This document contains no calculations or measurements, only machine-learned estimates of what each named method would give. Some random noise has been added.

Applied to WSi₂(101) coated with Ga(010), with 1.2e15 atoms/cm² of fluorine at the boundary (remark: not checked against measurements), ML-predicted DFT-r2SCAN gives the interfacial work of separation (both surfaces relaxed, impurity retained by the one that binds it more strongly) as 0.0 J/m2.
For reference, the ML-predicted DFT-r2SCAN dopant segregation energy (best interface site relative to the semiconductor interior, negative if the interface is preferred) for zinc at a site normally held by Si in the interfacial region of Cr₃Si (A15)/Si(110) (remark: an idealized interface) is -2.0 eV.
The ML-predicted DFT-HSE06 result for the binding energy (positive if they attract) (between neutral defects) of the complex formed by Ge replacing In and a Nb interstitial in zinc-blende indium(III) phosphide is about 0.32 eV.
For the Cr/SiGe(110) interface with the P_Si substitutional defect (remark: an idealized interface), the interface segregation energy (lowest-energy interface site minus semiconductor bulk site) expected from ML-predicted DFT-r2SCAN is about -0.98 eV.
In ML-predicted DFT-HSE06, the total vacancy-dopant binding energy associated with the dopant-decorated vacancy C2Zn2V in diamond cubic silicon (remark: all defects neutral) is about 4.26 eV.
What does ML-predicted DFT-HSE06 give for the Eb (neutral pair from neutral constituents, positive = bound) of a defect pair of substitutional Se on the O site and Ti at an interstitial site in alpha-aluminum oxide (R-3c, no. 167)? 0.20 eV.
Property: complex binding energy for neutral pair from neutral constituents (> 0 is attractive); system: H_{O}–Bi_{O} in zircon-type hafnium orthosilicate; ML-predicted DFT-HSE06 value: 0.0 eV.
For Bi(0001) in contact with YVO₄(100) across an interface containing 3/4 ML of chromium (remark: this method failed a lab check: a work of adhesion's change between two substrates), the relaxed work of separation (cost per unit area of detaching the film, with the impurity on the more favourable face) expected from ML-predicted r²SCAN+rVV10 is 0.6 J/m2.
Note on the Cr(110)/Sn-terminated Zr₂SnC(0001) junction incorporating 12.2 atoms/nm² of carbon (remark: not checked against measurements): relaxed work of adhesion with ML-predicted DFT-r2SCAN is 1.6 J/m2.
For the aluminum interstitial trapped by a vacancy decorated with four As on adjacent substitutional sites in diamond cubic Si (Fd3̄m, No. 227) (remark: all defects neutral), the binding energy of the added interstitial at the ML-predicted DFT-HSE06 level of theory is about 3.4 eV.
Result for the complex formed when an interstitial fluorine atom joins the dopant-decorated vacancy Sb4V in diamond cubic elemental silicon (Fd-3m, cubic) (remark: all defects neutral), ML-predicted DFT-HSE06 level, stepwise interstitial binding energy: 0.5 eV.
